These calculated values have been blurred a little, so none is exact

{"compound": "monoclinic hafnium oxide", "space_group": "P2₁/c", "system": "Ca–Lu defect pair (Ca_Hf–Lu_Hf)", "method": "approximate DFT-HSE06", "remark": "the host may rearrange around Ca_Hf–Lu_Hf(+1); the host may rearrange around Ca_Hf(0)", "binding energy (positive if they attract) (Ca_Hf(0) + Lu_Hf(+1) → Ca_Hf–Lu_Hf(+1)) [eV]": 0.4}
{"compound": "cubic boron arsenide", "space_group": "F-43m", "system": "migration of the Ag interstitial, zinc-blende, charge state +1", "method": "approximate DFT-r2SCAN", "migration barrier (in all three dimensions) [eV]": 0.78}